# Properties predicted by machine learning for known or invented materials

UCuC2 (P4/nmm); ML-r2SCAN; ε_2^inter(3 eV) 12.2
Hg3In2Cl8 (C2/m); ML-r²SCAN+U+rVV10 shifted to the HSE06 gap; predicted excess of the optical onset over the energy gap 0.217 eV
Zr8CrGa8Fe7Rh8 (Pmmm); ML-r2SCAN; absorptive part ε_2 of the complex permittivity for 633 nm light 23.3
PbNiTiCaO6 (R3m); ML-HSE06; predicted minimum direct energy gap 2.58 eV
CsAuC8 (Pmmm); ML-r2SCAN; CIE 1976 lightness 63.2
a-P–Al–Hf–O–N (17 at.% P, 10.2 at.% Al, 6.8 at.% Hf, 54.7 at.% O and 11.2 at.% N); ML-r²SCAN+rVV10 (remark: a learned potential made the glass); average nearest-neighbor bond length 1.800 Å
Li6PbF8 (Fm-3m); ML-r²SCAN+U shifted to the HSE06 gap; predicted excess of the optical onset over the energy gap 0.284 eV
La2Ge6TeSe8 (R3m); ML-r²SCAN+rVV10; vibrational free energy at 298 K -50 meV/atom
Nd2Ti3Ni2O11 (P42/mcm), carbon-on-oxygen substitution; ML-HSE06 (remark: further charges may be stable; 4f levels left out); (+/0) donor level below the conduction band 1.40 eV
KLiCaP2O7 (Pmc21), (110) surface; ML-r2SCAN; E − E_VBM of occupied surface states 0.517 eV
NaSe (P-6m2), selenium vacancy, under the most favorable growth conditions for the defect; ML-r²SCAN+rVV10 with HSE06 band edges (remark: further charges may be stable); defect formation energy ΔH_D,q (q = +2, E_F = E_V) 0.57 eV
CaAu2(SeO4)4 (C2/m), calculated at 300 K; ML-r2SCAN; lattice contribution to the thermal diffusivity 0.98 mm²/s